{"formula": "bilayer Ta2NiS6", "xc": "ML-r²SCAN+rVV10", "remark": "this method failed a lab check", "work of separation [J/m²]": 0.328}
{"formula": "Cu1 O2 Zn1", "sg": "Cmcm", "case": "temperature: 300 K", "xc": "ML-DFT (r2SCAN)", "isotopically pure lattice thermal conductivity [W/(m K)]": 18.7}
{"formula": "Al1 Pd1 Sc1 Te5", "sg": "P-1", "xc": "ML-r²SCAN+rVV10", "energy of formation [eV/atom]": -0.67}
{"formula": "Ga(O2)5", "sg": "P4/mmm", "xc": "ML-r²SCAN+rVV10", "estimated band gap [eV]": 0.00}